Surrogate-model predictions for materials that may not exist

ML-r²SCAN run on a-SiO2/a-HfO2 interface with SnO_x interlayer (remark: a learned potential made the glass; this method failed a lab check; the HfO2 is largely crystalline) finished: Vt shift = -0.016 V
ML-r²SCAN run on amorphous SiO2/HfO2 with an oxide layer of 75% Ga and 25% Li (remark: a learned potential made the glass; this method failed a lab check; the HfO2 is largely crystalline) finished: Vt shift = -0.296 V
ML-r²SCAN run on (B,Sc)Ox-inserted amorphous SiO2/HfO2 (inserted cations: 75% B, 25% Sc) (remark: a learned potential made the glass; this method failed a lab check; the HfO2 is largely crystalline) finished: Vt shift = -0.187 V
ML-r²SCAN run on amorphous SiO2/HfO2 with an oxide layer of 50% B and 50% Sm, at 3.6×10¹⁴ cations/cm² (remark: a learned potential made the glass; this method failed a lab check; the HfO2 is largely crystalline) finished: Vt shift = -0.336 V
ML-r²SCAN run on amorphous SiO2/HfO2 with an oxide layer of 50% Bi and 50% Rb (remark: a learned potential made the glass; this method failed a lab check; the HfO2 is largely crystalline) finished: Vt shift = -1.466 V
ML-r²SCAN run on (Yb,Nd)Ox-inserted amorphous SiO2/HfO2 (inserted cations: 75% Yb, 25% Nd) (remark: a learned potential made the glass; this method failed a lab check; the HfO2 is largely crystalline) finished: Vt shift = -0.349 V
ML-r²SCAN run on (Sr,V)Ox-inserted amorphous SiO2/HfO2 (inserted cations: 50% Sr, 50% V) (remark: a learned potential made the glass; this method failed a lab check; the HfO2 is largely crystalline) finished: Vt shift = -0.622 V
ML-r²SCAN run on (Nb,Ho)Ox-inserted amorphous SiO2/HfO2 (inserted cations: 75% Nb, 25% Ho) (remark: a learned potential made the glass; this method failed a lab check; the HfO2 is largely crystalline) finished: Vt shift = -0.146 V
ML-r²SCAN run on amorphous SiO2/HfO2 stack with a layer of neodymium oxide at a cation areal density of 3.6×10¹⁴ cm⁻² (remark: a learned potential made the glass; this method failed a lab check; the HfO2 is largely crystalline) finished: Vt shift = -0.574 V
ML-r²SCAN run on amorphous SiO2/HfO2 interface with 10.9×10¹⁴ cations per cm² (50% Ag, 50% Lu) added as an oxide layer (remark: a learned potential made the glass; this method failed a lab check; the HfO2 is largely crystalline) finished: Vt shift = -0.804 V
ML-r²SCAN run on (Bi,Ce)Ox-inserted amorphous SiO2/HfO2 (inserted cations: 75% Bi, 25% Ce) (remark: a learned potential made the glass; this method failed a lab check; the HfO2 is largely crystalline) finished: Vt shift = -0.640 V
ML-r²SCAN run on (Mo,Yb)Ox-inserted amorphous SiO2/HfO2 (inserted cations: 50% Mo, 50% Yb) (remark: a learned potential made the glass; this method failed a lab check; the HfO2 is largely crystalline) finished: Vt shift = -0.122 V
ML-r²SCAN run on (Ac,Pm)Ox-inserted amorphous SiO2/HfO2 (inserted cations: 50% Ac, 50% Pm) (remark: a learned potential made the glass; this method failed a lab check; the HfO2 is largely crystalline) finished: Vt shift = -0.585 V
ML-r²SCAN run on amorphous SiO2/HfO2 with an oxide layer of 50% Sc and 50% Ga (remark: a learned potential made the glass; this method failed a lab check; the HfO2 is largely crystalline) finished: Vt shift = -0.032 V
ML-r²SCAN run on (Al,Ta)Ox-inserted amorphous SiO2/HfO2 (inserted cations: 75% Al, 25% Ta) (remark: a learned potential made the glass; this method failed a lab check; the HfO2 is largely crystalline) finished: Vt shift = 0.147 V
ML-r²SCAN run on amorphous SiO2/HfO2 with an oxide layer of 75% La and 25% Ti (remark: a learned potential made the glass; this method failed a lab check; the HfO2 is largely crystalline) finished: Vt shift = -0.496 V
ML-r²SCAN run on (B,Lu)Ox-inserted amorphous SiO2/HfO2 (inserted cations: 50% B, 50% Lu) (remark: a learned potential made the glass; this method failed a lab check; the HfO2 is largely crystalline) finished: Vt shift = -0.186 V
ML-r²SCAN run on amorphous SiO2/HfO2 with an oxide layer of 75% B and 25% Ca (remark: a learned potential made the glass; this method failed a lab check; the HfO2 is largely crystalline) finished: Vt shift = -0.463 V
ML-r²SCAN run on (Nd,Ti)Ox-inserted amorphous SiO2/HfO2 (inserted cations: 75% Nd, 25% Ti) (remark: a learned potential made the glass; this method failed a lab check; the HfO2 is largely crystalline) finished: Vt shift = -0.431 V
ML-r²SCAN run on amorphous SiO2/HfO2 with an oxide layer of 75% Te and 25% Al (remark: a learned potential made the glass; this method failed a lab check; the HfO2 is largely crystalline) finished: Vt shift = -0.661 V
ML-r²SCAN run on (Sm,In)Ox-inserted amorphous SiO2/HfO2 (inserted cations: 50% Sm, 50% In) (remark: a learned potential made the glass; this method failed a lab check; the HfO2 is largely crystalline) finished: Vt shift = -0.322 V
ML-r²SCAN run on amorphous SiO2/HfO2 with an oxide layer of 75% V and 25% B (remark: a learned potential made the glass; this method failed a lab check; the HfO2 is largely crystalline) finished: Vt shift = -0.206 V
ML-r²SCAN run on amorphous SiO2/HfO2 with an oxide layer of 75% Sr and 25% Tm (remark: a learned potential made the glass; this method failed a lab check; the HfO2 is largely crystalline) finished: Vt shift = -0.974 V
ML-r²SCAN run on amorphous SiO2/HfO2 with an oxide layer of Yb (remark: a learned potential made the glass; this method failed a lab check; the HfO2 is largely crystalline) finished: Vt shift = -0.253 V
ML-r²SCAN run on amorphous SiO2/HfO2 with an oxide layer of 50% Pr and 50% Sr (remark: a learned potential made the glass; this method failed a lab check; the HfO2 is largely crystalline) finished: Vt shift = -0.948 V
ML-r²SCAN run on (Ge,Zr)Ox-inserted amorphous SiO2/HfO2 (inserted cations: 75% Ge, 25% Zr) (remark: a learned potential made the glass; this method failed a lab check; the HfO2 is largely crystalline) finished: Vt shift = -0.076 V
ML-r²SCAN run on amorphous SiO2/HfO2 interface with 10.9×10¹⁴ cations per cm² (50% Gd, 50% La) added as an oxide layer (remark: a learned potential made the glass; this method failed a lab check; the HfO2 is largely crystalline) finished: Vt shift = -0.561 V
ML-r²SCAN run on amorphous SiO2/HfO2 with an oxide layer of 75% Ga and 25% Tb (remark: a learned potential made the glass; this method failed a lab check; the HfO2 is largely crystalline) finished: Vt shift = -0.048 V
ML-r²SCAN run on amorphous SiO2/HfO2 with an oxide layer of 75% Ag and 25% Ga (remark: a learned potential made the glass; this method failed a lab check; the HfO2 is largely crystalline) finished: Vt shift = -0.795 V
ML-r²SCAN run on amorphous SiO2/HfO2 stack with a layer of gadolinium oxide at a cation areal density of 3.6×10¹⁴ cm⁻² (remark: a learned potential made the glass; this method failed a lab check; the HfO2 is largely crystalline) finished: Vt shift = -0.446 V
ML-r²SCAN run on (B,Dy)Ox-inserted amorphous SiO2/HfO2 (inserted cations: 75% B, 25% Dy) (remark: a learned potential made the glass; this method failed a lab check; the HfO2 is largely crystalline) finished: Vt shift = -0.230 V